Output of a DFT surrogate for real and hypothetical materials (not calculations):

- SrAl2Ir2O7 (space group R32), Te at the Ir position (TeIr): ML-HSE06 (remark: further charges may be stable) transition level above valence band (+1/0) 2.3 eV
- ordered HfPdSi0.5Ge0.5 (space group I-42d), Po at the Ge position (PoGe): ML-r2SCAN with HSE06 band edges (remark: further charges may be stable) transition level above valence band (+1/0) 0.8 eV
- Sm5Si2O8(SeO3)3F (space group P-1), As on Si's site: ML-r2SCAN with HSE06 band edges (remark: further charges may be stable; 4f levels left out) transition level above valence band (+1/0) 3.4 eV
- LiBa2NpO6 (space group C2/m), Li vacancy: ML-HSE06 (remark: further charges may be stable) transition level above valence band (+1/0) 0.5 eV
- FeMgVO4 (space group Cmcm), O-site vacancy (v_O): ML-HSE06 (remark: further charges may be stable) transition level above valence band (+1/0) 1.3 eV
- Ba2MgO3 (space group Pnma), Ba on Mg's site: ML-DD-RSH-CAM (remark: further charges may be stable) transition level above valence band (+1/0) 1.6 eV
- HfSe3 (space group P2_1/m), interstitial H (H_i): ML-HSE06 (remark: further charges may be stable) transition level above valence band (+1/0) 0.7 eV
- gurimite (Ba3V2O8), N at the O position (N_O): ML-HSE06 (remark: further charges may be stable) transition level above valence band (+1/0) 2.1 eV